Estimated by a model fitted to DFT

With estimated HSE06, we obtain for the Cu_i defect paired with an empty O lattice site at nearest-neighbour distance in cassiterite (SnO2) a binding energy associated with v_O(+2) + Cu_i(+2) → v_O–Cu_i(+4) of -1.2 eV.
With ML-predicted HSE06, we obtain for a single B atom replacing Si adjacent to S occupying one C site in 3C-SiC a binding energy at E_F = mid-gap of 2.1 eV.
Calculations on the Zr_Mo-O_i pair in bulk 2H-MoS2 with ML-predicted HSE06 yield a binding energy (positive if they attract) (Zr_Mo(-2) + O_i(0) + 2 h⁺ → Zr_Mo–O_i(0)) of 0.52 eV.
With ML-HSE06, we obtain for a single O interstitial and C at an interstitial site side by side in β-Si3N4 a fixed-charge binding energy (q = -2) of 1.57 eV.
Calculations on Nb in place of one Hf atom beside a B_Si substitution in zircon-type HfSiO4 with ML-estimated HSE06 yield a binding energy (positive if they attract) (B_Si(-1) + Nb_Hf(+1) → B_Si–Nb_Hf(0)) of 0.63 eV.
Calculations on a F atom at an interstitial site beside substitutional Li on the Zr sublattice in Hf0.5Zr0.5O2 in hafnia's polar orthorhombic form, with Hf and Zr in alternate (001) planes with ML-HSE06 yield a binding energy (Fermi level at mid-gap) of 0.17 eV.
Calculations on substitutional Na on the Zn site directly beside Na substituting for Zn in B4 ZnO with estimated HSE06 yield a binding energy (positive if they attract) (Fermi level at mid-gap) of -0.56 eV.
With ML-predicted HSE06, we obtain for substitutional Mn on the Al sublattice next to a missing N atom in wurtzite AlN a pair binding energy for a Fermi level at mid-gap of 1.52 eV.
Calculations on the Ge-on-Zr substitution in the first coordination shell of one Mo atom in place of a host Zr atom in monoclinic ZrO2 [P21/c] with estimated HSE06 yield a charge-conserving binding energy for Ge_Zr(-2) + Mo_Zr(0) → Ge_Zr–Mo_Zr(-2) of 0.09 eV.
Calculations on Sb substituting for Al next to Ti on the Al site in α-Al2O3 with surrogate HSE06 yield a neutral-state association energy of 0.4 eV.
With ML-predicted HSE06, we obtain for Hf on Al's site next to Ti on Al's site in B3 AlAs a fixed-charge binding energy (q = +1) of 0.14 eV.
Calculations on substitutional Si on the Hf site with Te substituting for O as its nearest neighbour in monoclinic HfO2 with estimated HSE06 yield a fixed-charge binding energy (q = +6) of 2.97 eV.